{"compound": "K2PtCl6-type Rb2RuCl6", "method": "ML-r2SCAN+rVV10", "m*_DOS (electrons) [m_0]": 7}
{"compound": "Ti4AlVInCo2O14", "space_group": "C2/c, no. 15", "method": "ML-r2SCAN+U", "mean-field transition temperature TMF [K]": 68}
{"compound": "Ba5CaSb2SeO14", "space_group": "P2/c, no. 13", "method": "ML-DFT-r2SCAN", "hole effective mass along c [m_0]": 7}
{"compound": "V2FeNi", "space_group": "I4/mmm", "method": "ML-DFT-r2SCAN", "real part of the dielectric function at 633 nm": 1}
{"compound": "Rb3AlSe3", "space_group": "C2/m", "method": "ML-r2SCAN+rVV10", "hydrostatic pressure coefficient of the energy gap [meV/GPa]": 149}
{"compound": "TaOBr3", "space_group": "C2", "method": "ML-r2SCAN+rVV10 and r2SCAN", "magnitude of dh [pC/N]": 11.8}
{"compound": "Ca4MgSn3", "space_group": "I4/mcm, no. 140", "method": "ML-DFT-r2SCAN", "root-mean-square Fermi velocity [×10⁵ m/s]": 2.9}
{"compound": "PdIrSi2", "space_group": "P21", "method": "ML-DFT-r2SCAN", "imaginary part of the interband dielectric function at 0.5 eV": 18}
{"compound": "AgYTeSe", "space_group": "Cc, no. 9", "method": "ML-r2SCAN+rVV10 and r2SCAN", "C13 [GPa]": 43}
{"compound": "Ba6Ge2NF", "space_group": "Fm-3m, no. 225", "method": "ML-r2SCAN+rVV10", "cohesive energy per atom [eV atom⁻¹]": 4.0}
{"compound": "Eu4Al3", "space_group": "I-43d", "method": "ML-r2SCAN+rVV10", "volume [Å³ per atom]": 29}
{"compound": "Au5CdP", "space_group": "P4/mmm, no. 123", "system": "V(Au)⁰ center, Au-rich", "method": "ML-DFT-r2SCAN", "defect formation energy (no ionic relaxation) [eV]": 0.51}
{"compound": "BaMn8O16", "space_group": "P2/c, no. 13", "method": "ML-DD-r2SCANH with spin-orbit coupling", "excess of the smallest direct bandgap over the fundamental bandgap at the DD-r2SCANH level [eV]": 0.04}
{"compound": "Rb2K2HgAs2", "space_group": "R-3m, no. 166", "method": "ML-DFT-HSE06", "estimated lowest direct bandgap [eV]": 1.4}
{"compound": "Sn6NiGa2", "space_group": "P-62m, no. 189", "method": "ML-DFT-r2SCAN", "DOS at the Fermi level [per eV per atom]": 0.43}
{"compound": "YZrNb2Rh", "space_group": "Cmme, no. 67", "method": "ML-DFT-r2SCAN", "product of resistivity and electron mean free path along the most favourable axis [×10⁻¹⁶ Ω m²]": 9}